Neural-network predictions (not simulated directly):

Q: What does ML-HSE06 hybrid DFT give for amorphous Si53Al34Ta13 oxynitride with 14% N (remark: a learned potential made the glass)?
A: The predicted Eg (with band tails) is 4.2 eV.

Task: estimate the ML-HSE06 hybrid DFT result for Ge-Al-O-N glass (cation ratio Ge:Al = 86:14, N/(N+O) = 0.18) (remark: a learned potential made the glass).
Answer: predicted Eg (with band tails) 3.8 eV

Task: estimate the ML-r2SCAN meta-GGA result for silicon titanium scandium oxide glass (Ti/(Si+Ti+Sc) = 0.16, Sc/(Si+Ti+Sc) = 0.04) (remark: a learned potential made the glass).
Answer: predicted Eg (with band tails) 3.7 eV

Task: estimate the ML-HSE06 hybrid DFT result for Ge–Si–Se glass (28 at.% Ge, 14 at.% Si and 58 at.% Se) (remark: a learned potential made the glass).
Answer: predicted Eg (without band tails) 2.3 eV

Q: What does ML-HSE06 hybrid DFT give for amorphous As70Ta22Al8 oxide (remark: a learned potential made the glass)?
A: The predicted Eg (with band tails) is 4.6 eV.

Task: estimate the ML-HSE06 hybrid DFT result for Y-Si-Ta-O-N glass (cation ratio Y:Si:Ta = 52:31:17, N/(N+O) = 0.22) (remark: a learned potential made the glass).
Answer: predicted Eg (with band tails) 4.1 eV

Q: What does ML-HSE06 hybrid DFT give for amorphous As25Si17Se41Te17 (remark: a learned potential made the glass)?
A: The predicted Eg (without band tails) is 2.1 eV.

Task: estimate the ML-HSE06 hybrid DFT result for SnSiSrOx glass (Sn:Si:Sr = 59:29:12) (remark: a learned potential made the glass).
Answer: predicted Eg (with band tails) 4.1 eV